# Neural-network predictions for real and hypothetical materials (not first-principles results)

| formula | theory | remark | result |
|---|---|---|---|
| interface of In0.625Al0.0625Ga0.3125As with In0.1875Ga0.8125As0.5625Sb0.4375, pseudomorphic on GaAs(001) | ML-HSE06 + SOC | this method failed a lab check | VBO (In0.625Al0.0625Ga0.3125As relative to In0.1875Ga0.8125As0.5625Sb0.4375) -0.48 eV |
| interface of GaSb with HgMgSe (Hg fraction 0.125), pseudomorphic on InAs0.8125P0.1875(110) | ML-HSE06 + SOC | this method failed a lab check | VBO (GaSb relative to Hg0.125Mg0.875Se) 2.16 eV |
| interface of InGaSb (In fraction 0.625) with InGaSb (In fraction 0.125), pseudomorphic on In0.25Al0.75Sb(001) | ML-HSE06 + SOC | this method failed a lab check | VBO (In0.625Ga0.375Sb relative to In0.125Ga0.875Sb) 0.02 eV |
| interface of In0.1875Al0.5625Ga0.25Sb with InGaAs (In fraction 0.3125), pseudomorphic on InAs(001) | ML-HSE06 + SOC | this method failed a lab check | VBO (In0.1875Al0.5625Ga0.25Sb relative to In0.3125Ga0.6875As) 0.22 eV |
| interface of Al0.25Ga0.75As0.625Sb0.375 with GaPSb (Sb fraction 0.3125), pseudomorphic on Si0.75Ge0.25(001) | ML-HSE06 + SOC | this method failed a lab check | VBO (Al0.25Ga0.75As0.625Sb0.375 relative to GaP0.6875Sb0.3125) 0.23 eV |
| In0.1875Ga0.8125As/In0.5625Al0.4375P on GaAs(001) | ML-HSE06 + SOC | this method failed a lab check | VBO (In0.1875Ga0.8125As relative to In0.5625Al0.4375P) 0.78 eV |
| interface of SiGe (Ge fraction 0.15625) with Si0.21875Ge0.6875Sn0.09375, pseudomorphic on Si(110) | ML-HSE06 + SOC | this method failed a lab check | VBO (Si0.84375Ge0.15625 relative to Si0.21875Ge0.6875Sn0.09375) -0.90 eV |
| CdSe0.3125Te0.6875/CdSe0.375Te0.625 on MgTe(110) | ML-HSE06 + SOC | this method failed a lab check | VBO (CdSe0.3125Te0.6875 relative to CdSe0.375Te0.625) 0.05 eV |